Predictions of a model fitted to DFT for possibly hypothetical materials (not simulated directly):

Fm-3m MnS(100) on F-43m CdTe(110)
functional: ML-r²SCAN+rVV10 with HSE06 band edges
E_v(film) - E_v(substrate): 0.15 eV

Ru2B3 on ZnO(000-1)
functional: ML-r2SCAN meta-GGA
interfacial energy γ: 0.33 J/m2

largely disordered Y3Mg on an amorphous Al2O3 substrate
functional: ML-r2SCAN meta-GGA
remark: a learned potential made the glass
unrelaxed W_sep: 4.14 J/m2

In0.3125Ga0.6875As0.0625Sb0.9375/In0.75Al0.25As on Zn0.625Cd0.375Se(001)
functional: ML-HSE06 + SOC
remark: this method failed a lab check
E_c(second layer) - E_c(first layer): -0.45 eV

Sr7AlO8 (strontium aluminum oxide) (space group Fm-3m)
functional: ML-r²SCAN+rVV10
predicted band gap E_g: 0.00 eV

Cs2BeMoO4 (cesium beryllium molybdenum oxide) (space group F-43m), V_Mo
functional: ML-r²SCAN with HSE06 band edges
remark: further charges may be stable
(+/0) donor level above the valence band: 1.06 eV

Ta0.91Al0.09O2.41 glass
functional: ML-r²SCAN with HSE06's shift
remark: a learned potential made the glass; this method failed a lab check
predicted Tauc gap: 4.71 eV

Mg2Ti3O8 (magnesium titanium oxide) (space group Pmn2_1), (1 1 0) surface plane
functional: ML-r²SCAN+U+rVV10
ionization potential: 7.44 eV